Estimates for ideal, clean interfaces

- fcc Au(110)/cubic ScSe(100) junction: estimated r2SCAN+rVV10 work of separation 1.81 J/m²
- cubic PtSn2(110)/tetragonal Ta3B2(110) junction: estimated r2SCAN+rVV10 work of separation 3.3 J/m²
- C49 ZrSi2(001)/orthorhombic ZrSi(010) junction: estimated r2SCAN+rVV10 work of separation 2.55 J/m²
- cubic LaMg(110)/hexagonal YGa2(10-11) junction: estimated r2SCAN+rVV10 work of separation 1.96 J/m²
- orthorhombic Nb3B4(001)/CsCl-type ThTe(110) junction: estimated r2SCAN+rVV10 work of separation 2.77 J/m²
- rhombohedral RbLaO2(0001)/hexagonal CuScO2(10-10) junction: estimated r2SCAN+rVV10 work of separation 0.3 J/m²
- Pnma YScO3(100) on Fm-3m Mg2Si(110): estimated r2SCAN+rVV10 work of separation 1.26 J/m²
- OsO2(110) (rutile type) covered by Cd(0001): estimated r2SCAN+rVV10 (remark: this method has passed no lab check, and failed one on pairs that react) work of separation 1.34 J/m²
- loellingite FeAs2(101)/tetragonal SnO2(100) junction: estimated r2SCAN+rVV10 work of separation 1.17 J/m²
- β-Mn-type Mo3Al2C(100)/monoclinic Nb2Se(001) junction: estimated r2SCAN+rVV10 work of separation 2.44 J/m²
- F-43m ZnS(100) on P4/nmm PrSF(001): estimated r2SCAN+rVV10 work of separation 0.95 J/m²
- cubic RuAl(110)/cubic LaB6(111) junction: estimated r2SCAN+rVV10 work of separation 2.73 J/m²
- δ-NbN(100)/cubic ThN(111) junction: estimated r2SCAN+rVV10 work of separation 2.71 J/m²
- rock-salt TbN(100)/SnSe(111) (Cmcm) junction: estimated r2SCAN+rVV10 work of separation 0.82 J/m²
- B2 YAg(100)/rutile IrO2(101) junction: estimated r2SCAN+rVV10 work of separation 6.21 J/m²
- P-62m TaN(11-20) on I4/mmm In(001): estimated r2SCAN+rVV10 work of separation 1.15 J/m²